Approximate values from a learned model (not first-principles results):

When a Cs-on-Se antisite (CsSe) in CsS<sub>2</sub>SeSn (P-1, no. 2) is calculated with ML-r2SCAN+rVV10 with HSE06 band edges (remark: further charges may be stable), the (0/-) acceptor level above the valence band is 1.38 eV.
When Ge<sub>3</sub>Sc<sub>5</sub>Y (P6<sub>3</sub>/mcm, no. 193) is calculated with ML-r²SCAN, the shear modulus μ is 54 GPa.
When La3Sc2 (R-3m) is calculated with ML-r²SCAN, the E<sub>f</sub> is 0.07 eV atom⁻¹.
When amorphous Ta0.8Al0.2O2.3 on 4H-SiC is calculated with ML-r2SCAN with hybrid band edges (remark: a learned potential made the glass; this method failed a lab check), the ΔE<sub>c</sub> (Ta<sub>0.8</sub>Al<sub>0.2</sub>O<sub>2.3</sub> relative to 4H-SiC) is 0.37 eV.